Rough figures, taken from calculations and perturbed at random.

If you need the work of separation W_sep for hexagonal Sr(10-11) deposited on tetragonal Pb2ZrTiO6(110) [perovskite (100)] (remark: this method failed a lab check: work of separation), approximate r2SCAN+rVV10 gives about 1.87 J m-2.
The predicted work of separation W_sep for IrSi(011) with an In(101) overlayer, using approximate r2SCAN+rVV10, is 2.37 J m-2.
Estimated work of separation W_sep for cubic Si(111) deposited on hexagonal Si3N4(0001) (approximate r2SCAN+rVV10): 3.25 J m-2.
In this work, the work of separation W_sep for orthorhombic ScAlN2(010) [wurtzite (10-10)] deposited on rhombohedral KLaO2(10-14) at the approximate r2SCAN+rVV10 level is 0.90 J m-2.
Note that the approximate r2SCAN+rVV10 work of separation W_sep for Fm-3m ThN(100) on Pm-3m Mg3NF3(100) (remark: this method failed a lab check: work of separation) is about 1.11 J m-2.
